Estimates, from a fitted model

Columns: ML-estimated modulus of rigidity [GPa]; ML-estimated bulk modulus B [GPa]
Cl1 Co1 H5 O5 S1: 16.3 30.9
Al1 B12 N2: 177 203
B4 Ga1: 120 162
Si1 V1: 113 176
Zr3AlC: 85 126
Na0.94Ag0.06I: 8.3 16.2
Al1.18V0.82Fe2: 127 197
K6ZnSn3P4S17: 10.8 18.7
Fe2.925Zn0.0794Mn0.0016Mg0.069Al1.9Si3O12: 93 178
Ba1 O4 Tl2: 35.7 111
Cr1 Ge3 Mg3 N7: 85 153
Hf2 Lu2 O7: 97 175
Mn1.9Fe0.04Cu0.96O4: 55 159
Ca0.12Mn2.43Al1.98Fe0.47Si2.96Ge0.04O12: 97 179
Al1 Er1 Pt4: 76 200
AlN2: 225 267
Nb2 O10 Pr2 Te1: 46.6 110
Mg3Sb1.99S0.01: 15.4 38.5
Ba1 F3 K1: 19.4 40.1
Mo5 O2 Si1: 104 260
Cu5 Ge3: 46.1 114
GaB2W2: 156 269
Ti3Si0.31Ge0.69C2: 133 177
Li6MnCo3P2Cl24: 8.9 19.1
Al10 Au2 Ca1: 43.7 88
Ce3 F9 Mn2 Pt3: 36.6 100
ordered Hf0.5Zr0.5: 43.9 100
Ba1 Fe2 O7 Sm2: 72 149
Ca1 H2 S2 (P-3m1): 11.8 20.7
Er1 Ga1 O3: 85 186
Ag1 Se2 Tb1: 24.2 56
MnCoPd: 65 135